CdMgS (Cd content 93.75%)/Zn₀.₂₅Mg₀.₇₅Se₀.₇₅Te₀.₂₅ heterostructure, pseudomorphic on Zn₀.₅Mg₀.₅Se(001)
functional: ML-HSE06 with spin–orbit coupling
remark: this method failed a lab check
valence band step from Zn₀.₂₅Mg₀.₇₅Se₀.₇₅Te₀.₂₅ to Cd₀.₉₃₇₅Mg₀.₀₆₂₅S: -0.67 eV

Bi(0001) on Ti-ended CaTiO3(010) (orthorhombic perovskite structure)
functional: ML-r2SCAN+rVV10
remark: this method failed a lab check
separation work: 0.42 J m-2

ThRuP₈ in P3̄1c, no. 163, Sn_Th center
functional: ML-DD-RSH-CAM
remark: further charges may be stable
(0/−) CTL above the VBM: 0.47 eV

amorphous Si14Ge3S83
functional: ML-r2SCAN+D3
remark: a learned potential made the glass
estimated E_gap (excl. tail states): 2.62 eV

Ta₂NiSb₃ in P6₃/mmc, no. 194
functional: ML-DFT (r2SCAN)
modulus of rigidity (G): 71 GPa

KAl₃SnP₄ in R3m, no. 160, (0001) surface plane
functional: ML-DFT (r2SCAN)
surface energy per unit area: 0.55 J m-2

Y2Hf2O5Se2 in I4/mmm, Mn on Y's site
functional: ML-hybrid DFT (HSE06)
remark: further charges may be stable
(0/−) CTL above the VBM: 0.28 eV

Y₅LaS₄ in I4/m, no. 87
functional: ML-r2SCAN+rVV10
unscreened plasma frequency: 3.27 eV

RbAl₂Hf₂N₅ in Aem2, no. 39, V_Hf migration, ion charge: 2, path: the easiest
functional: ML-HSE06 on a learned potential's paths
migration energy ΔEm: 2.70 eV

MgSnSbP in Cc, no. 9, temperature: 300
functional: ML-DFT (r2SCAN)
κL (avg., isotopically pure, 300 K, r2SCAN-BTE): 8.9 W/mK

AgNbO₃/NaTa₀.₅Nb₀.₅O₃ heterostructure, pseudomorphic on LSAT(001)
functional: an ML model of a dielectric-dependent hybrid with spin–orbit coupling
remark: this method failed a lab check
conduction band step from AgNbO₃ to NaTa₀.₅Nb₀.₅O₃: 0.69 eV

RbK₃(TeO₃)₂ in P3, no. 143, (112̄0) surface plane, from the bulk band edges
functional: ML-hybrid DFT (HSE06)
ionization potential (IP): 5.52 eV

monolayer arsenene on Sn(100)
functional: ML-r2SCAN+rVV10 with HSE06 band edges
remark: this method failed a lab check
Schottky barrier height for electrons: 0.70 eV

LaMnF₇ in P2₁/c, no. 14
functional: ML-hybrid DFT (HSE06)
estimated bandgap: 5.28 eV

In₀.₇₅Al₀.₂₅As₀.₃₇₅Sb₀.₆₂₅/In₀.₄₃₇₅Ga₀.₅₆₂₅As₀.₇₅Sb₀.₂₅ heterostructure, pseudomorphic on InAs₀.₆₂₅Sb₀.₃₇₅(001)
functional: ML-HSE06 with spin–orbit coupling
remark: this method failed a lab check
conduction band step from In₀.₇₅Al₀.₂₅As₀.₃₇₅Sb₀.₆₂₅ to In₀.₄₃₇₅Ga₀.₅₆₂₅As₀.₇₅Sb₀.₂₅: -0.51 eV

Fm-3m Rb2Se(111) on R-3 Y6WO12(11-20)
functional: ML-r2SCAN+rVV10 with HSE06 band edges
valence band step from Y₆WO₁₂ to Rb₂Se: 1.30 eV

Ca6PdO8 in Fm-3m, interstitial O
functional: ML-hybrid DFT (HSE06)
remark: further charges may be stable
(0/−) CTL above the VBM: 2.59 eV

BaFeUAu₆ in C2, no. 5
functional: ML-hybrid DFT (HSE06)
estimated bandgap: 0.00 eV

BiNbIrO₆ in P3̄1c, no. 163
functional: ML-hybrid DFT (HSE06)
estimated bandgap: 0.75 eV

Ca₄CuSn₈P₈ in R3̄m, no. 166
functional: ML-DFT (r2SCAN)
compression modulus: 52 GPa

Mg₄Ir₂Ca₃ in C2/m, no. 12
functional: ML-DFT (r2SCAN)
unscreened plasma frequency: 3.39 eV

Ba₂ZnF₆ in Cmce, no. 64, Cuᵢ center
functional: ML-r2SCAN with HSE06 band edges
remark: further charges may be stable
(+/0) CTL above the VBM: 5.42 eV

Ti alloyed with Au (T = 600 K)
functional: ML-DFT (r2SCAN)
segregation free energy at grain boundaries (ΔF_seg): -0.34 eV

BeH₉C₁₄Cl₃ in P1̄, no. 2, (010) surface plane
functional: ML-r2SCAN+rVV10
ionization potential (IP): 5.26 eV